Approximate values from a learned model (not first-principles results)

Fd-3m LaNi2(100) on P4/nmm CaHCl(001)
functional: ML-r2SCAN+rVV10 with HSE06 band edges
remark: this method failed a lab check
electron barrier height: 0.89 eV

TaP(001)/CuInTe₂(110) contact, coincidence cell 2
functional: ML-r2SCAN+rVV10 with HSE06 band edges
remark: this method failed a lab check
electron barrier height: 0.35 eV

Sb₂Te(0001)/FeSi(100) contact
functional: ML-r2SCAN+rVV10 with HSE06 band edges
remark: this method failed a lab check
electron barrier height: 0.73 eV

Co₂FeGa(111)/Ca₃SnO(100) contact
functional: ML-r2SCAN+rVV10 with HSE06 band edges
remark: this method failed a lab check
electron barrier height: 0.72 eV

Im-3m Ta(110) on F-43m BeS(110)
functional: ML-r2SCAN+rVV10 with HSE06 band edges
remark: this method failed a lab check
electron barrier height: 1.16 eV

P6/mmm YGa2(10-11) on P21/c Ba2TiO4(010), fit 3
functional: ML-r2SCAN+rVV10 with HSE06 band edges
remark: this method failed a lab check
electron barrier height: 2.28 eV

MnIr(110)/InSe(0001) (P6̄m2) contact
functional: ML-r2SCAN+rVV10 with HSE06 band edges
remark: this method failed a lab check
electron barrier height: 0.20 eV

TbMg(110)/CaNb₂O₆(010) contact, coincidence cell 2
functional: ML-r2SCAN+rVV10 with HSE06 band edges
remark: this method failed a lab check; 4f levels left out
electron barrier height: 0.65 eV

Pm-3m ScPd3(100) on Pnma GeSe(100)
functional: ML-r2SCAN+rVV10 with HSE06 band edges
remark: this method failed a lab check
electron barrier height: 0.49 eV

Cu(100)/Bi₂MoO₆(100) contact
functional: ML-r2SCAN+rVV10 with HSE06 band edges
remark: this method failed a lab check
electron barrier height: 0.20 eV

MnPd(001)/CaMg₂Sb₂(0001) contact
functional: ML-r2SCAN+rVV10 with HSE06 band edges
remark: this method failed a lab check
electron barrier height: 0.50 eV

ZrN(100)/LuN(100) contact
functional: ML-r2SCAN+rVV10 with HSE06 band edges
remark: this method failed a lab check
electron barrier height: -0.25 eV

Zr(0001)/SnS(100) contact
functional: ML-r2SCAN+rVV10 with HSE06 band edges
remark: this method failed a lab check
electron barrier height: 0.33 eV

NdSb(100)/ThCu₂P₂(101̄1) contact
functional: ML-r2SCAN+rVV10 with HSE06 band edges
remark: this method failed a lab check; 4f levels left out
electron barrier height: 0.09 eV

R-3 Pd20Te7(01-12) on Fm-3m CaS(100)
functional: ML-r2SCAN+rVV10 with HSE06 band edges
remark: this method failed a lab check
electron barrier height: 1.48 eV

Ag(100)/CsICl₂(112̄0) contact
functional: ML-r2SCAN+rVV10 with HSE06 band edges
remark: this method failed a lab check
electron barrier height: 1.17 eV